# Values estimated by a neural network

With ML-DFT-HSE06, we obtain for P on Al's site in Sr3AlP3 (space group Pnma) (remark: further charges may be stable) a (+1/0) charge transition level above the VBM of 0.75 eV.
Calculations on an Ac self-interstitial in AcSbTe3 (space group R3m) with ML-r²SCAN+rVV10 with HSE06 band edges (remark: further charges may be stable) yield a (+1/0) charge transition level above the VBM of 0.94 eV.
With ML-DFT-HSE06, we obtain for substitutional C on the O site in Lu3GaO6 (space group R-3) (remark: further charges may be stable) a (+1/0) charge transition level above the VBM of 2.89 eV.
With ML-r²SCAN with HSE06 band edges, we obtain for N on O's site in La2SiO5 (space group C2/c) (remark: further charges may be stable) a (+1/0) charge transition level above the VBM of 1.29 eV.